Learned estimates of DFT results for materials that may not exist

CdZnTe₂(110)–calcium digermanide interface by ML-r2SCAN with HSE06 band edges (remark: this method failed a lab check) -> Schottky barrier to the valence band 1.20 eV
zinc selenide (001)–TiGa₃ interface by ML-r2SCAN with HSE06 band edges (remark: this method failed a lab check) -> Schottky barrier to the valence band 1.38 eV
6H-SiC(0001)–VRh₃ interface by ML-r2SCAN with HSE06 band edges (remark: this method failed a lab check) -> Schottky barrier to the valence band 1.37 eV
aluminum nitride (101̄0)–tungsten interface by ML-r2SCAN with HSE06 band edges (remark: this method failed a lab check) -> Schottky barrier to the valence band 2.99 eV
4H-SiC(0001̄)–TaIr interface by ML-r2SCAN with HSE06 band edges (remark: this method failed a lab check) -> Schottky barrier to the valence band 2.07 eV
3C-SiC(100)–molybdenum monoboride interface by ML-r2SCAN with HSE06 band edges (remark: this method failed a lab check) -> Schottky barrier to the valence band 1.62 eV
SiGe(100)–YRh interface by ML-r2SCAN with HSE06 band edges (remark: this method failed a lab check) -> Schottky barrier to the valence band 0.60 eV
AlGaN₂(101̄0)–TiNiGa interface by ML-r2SCAN with HSE06 band edges (remark: this method failed a lab check) -> Schottky barrier to the valence band 2.60 eV
zinc sulfide (001)–Cr₃Ge interface by ML-r2SCAN with HSE06 band edges (remark: this method failed a lab check) -> Schottky barrier to the valence band 2.07 eV
RhIn on GaP(001) by ML-r2SCAN with HSE06 band edges (remark: this method failed a lab check) -> Schottky barrier to the valence band 0.94 eV
zinc selenide (001)–titanium diantimonide interface by ML-r2SCAN with HSE06 band edges (remark: this method failed a lab check) -> Schottky barrier to the valence band 1.34 eV
Y5Si3 on β-Ga2O3(-201) by ML-r2SCAN with HSE06 band edges (remark: this method failed a lab check) -> Schottky barrier to the valence band 4.48 eV
gallium arsenide (100)–Lu₅Si₃ interface by ML-r2SCAN with HSE06 band edges (remark: this method failed a lab check) -> Schottky barrier to the valence band 0.94 eV
c-BN(110)–Y₂Au interface by ML-r2SCAN with HSE06 band edges (remark: this method failed a lab check) -> Schottky barrier to the valence band 3.05 eV
germanium(100)–iridium ditelluride interface by ML-r2SCAN with HSE06 band edges (remark: this method failed a lab check) -> Schottky barrier to the valence band 0.02 eV
ZrPt3 on ZnO(000-1) by ML-r2SCAN with HSE06 band edges (remark: this method failed a lab check) -> Schottky barrier to the valence band 2.24 eV